Estimates for ideal, clean interfaces

ML-r²SCAN+rVV10 run on Cu (001)/Sn-terminated SrSnO3 (010) interface (remark: this method failed a lab check: a work of adhesion's change between two substrates) finished: work of separation = 1.7 J/m^2
ML-r²SCAN+rVV10 run on B2 VTc (110)/orthorhombic Si2CN4 (100) (remark: this method failed a lab check: work of separation) finished: work of separation = 2.17 J/m^2
ML-r²SCAN+rVV10 run on fcc Ni (100)/monoclinic AlNbO4 (001) (remark: this method failed a lab check: work of separation) finished: work of separation = 1.05 J/m^2
ML-r²SCAN+rVV10 run on cubic YIr2 (110)/cubic Cu3TaS4 (110) (remark: this method failed a lab check: work of separation) finished: work of separation = 2.24 J/m^2
ML-r²SCAN+rVV10 run on cubic PrN (100)/cubic RbI (100) finished: work of separation = 0.34 J/m^2
ML-r²SCAN+rVV10 run on Pm-3n Nb3Te(111) on Cmcm ZrSi(001) finished: work of separation = 3 J/m^2
ML-r²SCAN+rVV10 run on tetragonal CuAl2 (110)/B2 VTc (110) finished: work of separation = 3.83 J/m^2
ML-r²SCAN+rVV10 run on tetragonal V3B2 (201)/cubic Fe (100) finished: work of separation = 4.8 J/m^2
ML-r²SCAN+rVV10 run on cubic NiAl (111)/cubic YPd3 (100) finished: work of separation = 3.88 J/m^2
ML-r²SCAN+rVV10 run on ilmenite-type CaSnO3 (01-12)/β-NaN3 (01-12) finished: work of separation = 0.65 J/m^2
ML-r²SCAN+rVV10 run on cubic ScNiBi (110)/post-perovskite CaPtO3 (110) finished: work of separation = 3.82 J/m^2
ML-r²SCAN+rVV10 run on hexagonal Ta3AlC2 (0001)/CsCl-type HoHg (110) finished: work of separation = 3.3 J/m^2
ML-r²SCAN+rVV10 run on rock-salt GdSb (100)/GaSe (0001) (P6_3/mmc) (remark: this method failed a lab check: work of separation) finished: work of separation = 0.68 J/m^2
ML-r²SCAN+rVV10 run on CsCl-type PrHg (110)/cubic MgAu (100) finished: work of separation = 2.07 J/m^2
ML-r²SCAN+rVV10 run on pyrochlore Bi2Ru2O7 (111)/hexagonal AuSn (0001) finished: work of separation = 1.37 J/m^2
ML-r²SCAN+rVV10 run on α-CdP2 (010)/monoclinic ScNbO4 (010) finished: work of separation = 0.55 J/m^2
ML-r²SCAN+rVV10 run on tetragonal TiAl (110)/fcc Ni (111) finished: work of separation = 4.46 J/m^2
ML-r²SCAN+rVV10 run on Heusler Co2FeSi (110)/B2 TbMg (110) finished: work of separation = 2.91 J/m^2
ML-r²SCAN+rVV10 run on B2 PrMg (100)/trigonal TiTe2 (0001) finished: work of separation = 1.64 J/m^2
ML-r²SCAN+rVV10 run on Pm-3m Pd3Sn(111) on Pm-3m PrHg(110) finished: work of separation = 2.52 J/m^2
ML-r²SCAN+rVV10 run on tetragonal FePd (101)/hexagonal Zr5Al3C (0001) finished: work of separation = 3.53 J/m^2
ML-r²SCAN+rVV10 run on cubic Si (111)/rhombohedral RbLuS2 (0001) finished: work of separation = 0.35 J/m^2
ML-r²SCAN+rVV10 run on rutile IrO2 (101)/α-B6O (0001) (remark: this method failed a lab check: work of separation) finished: work of separation = 4.81 J/m^2
ML-r²SCAN+rVV10 run on Ni (001)/HfN (001) interface (remark: this method has passed no lab check, and failed one on pairs that react) finished: work of separation = 3.75 J/m^2